Machine-learning estimates, not calculations

At the surrogate HSE06 level, a P_O substitution next to Re at an Al site in α-Al2O3 (remark: shallow levels aren't counted) shows a +2/+1 charge-state transition energy above the VBM of 2.33 eV.

According to ML-estimated HSE06, a complex of Cl in place of one C atom and a Si_i interstitial in 4H-SiC (remark: shallow levels aren't counted) has an energy of the +5/+3 transition below the conduction band bottom of 2.74 eV.

At the surrogate HSE06 level, Br at a Si site paired with Sn in place of one Si atom in silicon shows a binding energy (positive if they attract) (Br_Si(+2) + Sn_Si(0) → Br_Si–Sn_Si(+2)) of 0.36 eV.

At the surrogate HSE06 level, substitutional Sc on the Hf site adjacent to Na occupying one Hf site in o-HfO2 (Pca21) shows a pair binding energy (Na_Hf(-1) + Sc_Hf(-1) → Na_Hf–Sc_Hf(-2)) of 0.24 eV.